Compound & Symmetry & System & Method & Remark & Result \\
\hline
Sr$_{4}$Th$_{2}$Al$_{3}$ReAu$_{7}$ & P1, no. 1 & - & ML-r2SCAN+rVV10 & - & unscreened plasma frequency 2.27 eV \\
europium manganese arsenide EuMnAs & P4/nmm, no. 129 & - & ML-DFT-HSE06 & - & estimated bandgap energy 0.38 eV \\
orthorhombic SrHfO$_{3}$(010)/cubic AlP(110) junction, lattice match 3 & - & - & ML-r2SCAN+rVV10 & this method failed a lab check & W$_{sep}$ 1.30 J m⁻² \\
single-layer MoSe$_{2}$/Nb(110) & - & - & ML-r2SCAN+rVV10 with HSE06 band edges & this method failed a lab check & Schottky barrier height for electrons 0.76 eV \\
Al$_{3}$Ni$_{2}$B$_{2}$As$_{3}$ & P-42m, no. 111 & - & ML-DFT-r2SCAN & - & ρ(300 K) 25.2 μΩ-cm \\
Sr3In27Co2Si6Pd2 & R-3 & - & ML-DFT-r2SCAN & - & estimated bandgap energy 0.00 eV \\
NdRhGa3 & I4mm & - & ML-DFT-r2SCAN & - & unscreened plasma frequency 5.07 eV \\
HfO$_{2}$–IrSi$_{3}$ interface, interfacial oxygen 7 nm⁻² & - & - & ML-DFT-r2SCAN & a learned potential made the glass & work of separation with slabs frozen at the interface geometry 3.07 J m⁻² \\
Mo8P5 on Si(111), with segregated Zn & - & - & ML-DFT-r2SCAN & - & interface energy per unit area 1.06 J m⁻² \\
Cu(111) deposited on Ga-terminated Ti$_{2}$GaC(0001) & - & - & ML-r2SCAN+rVV10 & this method failed a lab check & W$_{sep}$ 3.12 J m⁻² \\
MgAl$_{3}$Sn$_{2}$PbF$_{23}$ & P42$_{1}$2, no. 90 & - & ML-DFT-r2SCAN & - & hole effective mass m$_{h}$* 16.1 m_0 \\
ytterbium manganese iridium boride Yb$_{4}$MnIr$_{11}$B$_{8}$ & C2/m, no. 12 & - & ML-DFT-r2SCAN & - & enthalpy of formation -0.69 eV/atom \\
potassium silver tungsten selenide K$_{4}$Ag$_{2}$W$_{3}$Se$_{12}$ & P6$_{3}$, no. 173 & neutral vacant Se site (Va$_{Se}$), at the Se-rich extreme & ML-r2SCAN+rVV10 & - & defect formation enthalpy ΔH$_{f}$ 2.07 eV \\
amorphous Ti57Ga43 oxide & - & - & ML-r2SCAN with HSE06's shift & a learned potential made the glass; this method failed a lab check & estimated E$_{g}$ (Tauc) 4.19 eV \\
La-Mg compound LaMg$_{2}$ & P6$_{3}$/mmc, no. 194 & - & ML-DFT-r2SCAN & without LO-TO splitting & highest-frequency Γ mode without LO–TO splitting 268 cm⁻¹ \\
Bi$_{8}$Ta$_{6}$O$_{23}$(O$_{2}$) & P1, no. 1 & - & ML-HSEsol & - & enthalpy of formation -2.13 eV/atom \\
single-layer arsenene/Ag(111) & - & - & ML-r2SCAN+rVV10 & - & unrelaxed interfacial cleavage energy 0.83 J m⁻² \\
a-Mo$_{38}$B$_{51}$Co$_{11}$ & - & - & ML-DFT-r2SCAN & a learned potential made the glass & mass density ρ$_{m}$ 8.00 g/cc \\
Mg-Ag-Ga compound Mg$_{2}$Ag$_{2}$Ga & C2/m, no. 12 & - & ML-DFT-r2SCAN & - & unscreened plasma frequency 6.36 eV \\
amorphous Sc2Sn2O7 on GaN & - & - & ML-r2SCAN with hybrid band edges & a learned potential made the glass; this method failed a lab check & ΔE$_{c}$ (Sc$_{2}$Sn$_{2}$O$_{7}$ relative to GaN) -0.01 eV \\
O-terminated diamond(001)/HfZn$_{2}$ interface & - & - & ML-DFT-r2SCAN & - & interface energy per unit area -4.42 J m⁻² \\
ordered Ba$_{0.375}$Sr$_{2.625}$Ge$_{2}$As$_{4}$ & C2/c, no. 15 & (11-1)-oriented surface, from the bulk band edges & ML-r2SCAN+rVV10 & - & ionization potential 3.74 eV \\
Na2Cu(CO3)2 & P21/c & - & ML-DFT-r2SCAN & - & conduction-band effective mass 16.0 m_0 \\
La$_{2}$CS & C2/m, no. 12 & (001)-oriented surface & ML-DFT-r2SCAN & - & E$_{surf}$ 0.76 J m⁻² \\